Machine-learning estimates, not calculations

Hf on Ga's site next to La on Ga's site in β-Ga2O3 [C2/m] was studied in ML-estimated hybrid DFT (HSE06), where its Eb (positive if bound) for (Hf_Ga–La_Ga)⁺¹ from Hf_Ga⁺¹ + La_Ga⁰ equals 0.1 eV. Na on Ge's site next to Te on Ge's site in diamond-cubic Ge [Fd-3m] was studied in ML-estimated hybrid DFT (HSE06), where its Eb (positive if bound) for n-type limit, EF = Ec equals 2.1 eV. Within ML-hybrid DFT (HSE06), Mo_Al–Y_Al in wurtzite aluminum nitride [P6₃mc] is found to have an Eb (positive if bound) for (Mo_Al–Y_Al)⁺² from Mo_Al⁺² + Y_Al⁰ of 0.12 eV. Ga on As's site next to Zn on B's site in cubic BAs [F-43m] was studied in ML-estimated hybrid DFT (HSE06), where its Eb (positive if bound) for neutral pair from neutral constituents equals 0.94 eV. Mg_La–Ti_La in hexagonal lanthanum oxide [P-3m1] was studied in ML-estimated hybrid DFT (HSE06), where its Eb (positive if bound) for (Mg_La–Ti_La)⁺² from Mg_La⁺¹ + Ti_La⁺¹ equals 0.44 eV. Within surrogate hybrid DFT (HSE06), V_O–Cuᵢ in α-quartz silica is found to have an Eb (positive if bound) for n-type limit, EF = Ec of 0.86 eV. Within estimated hybrid DFT (HSE06), Hf on Zr's site next to Sn on Zr's site in monoclinic ZrO2 [P21/c] is found to have an Eb (positive if bound) for (Hf_Zr–Sn_Zr)⁰ from Hf_Zr⁰ + Sn_Zr⁰ of 0 eV. Interstitial F next to interstitial Ni in zinc-blende GaAs [F-43m] was studied in ML-estimated hybrid DFT (HSE06), where its Eb (positive if bound) for p-type limit, EF = Ev equals 0.36 eV.